These calculated values have been blurred a little, so none is exact

Within approximate hybrid DFT (HSE06), the vacancy–Mg complex (Va(Al)–Mg(Al)) in α-Al2O3 (space group R-3c) (remark: Mg_Al–v_Al(+1) can rearrange into a lower defect; the host may rearrange around Mg_Al–v_Al(+1); Mg_Al–v_Al(0) can rearrange into a lower defect; Mg_Al–v_Al can rearrange into a lower defect) is found to have a (1+/0) CTL above the VBM of 1 eV.
Within approximate hybrid DFT (HSE06), the Li–Ba complex (Li(i)–Ba(Hf)) in monoclinic HfO2 (remark: the host may rearrange around Ba_Hf(0)) is found to have an Eb for neutral defects (positive means attraction) of 4.53 eV.
The As–Al complex (As(Si)–Al(Si)) in 4H-SiC (space group P63mc) was studied in approximate hybrid DFT (HSE06), where its Eb for Al(Si)¹⁻ + As(Si)¹⁺ → (Al(Si)–As(Si))⁰ (positive means attraction) equals 0.35 eV.